These calculated values have been blurred a little, so none is exact

formula, symmetry, case, theory, remark, result
monoclinic HfO2, -, carbon–indium complex (CO–InHf), approximate hybrid DFT (HSE06), the host may rearrange around C_O–In_Hf(+2), (+3/+2) level relative to the valence band maximum 2.69 eV
4H-SiC, P63mc, Ga on Si's site next to a vacancy of C, approximate hybrid DFT (HSE06), -, (0/−1) level relative to the valence band maximum 2.84 eV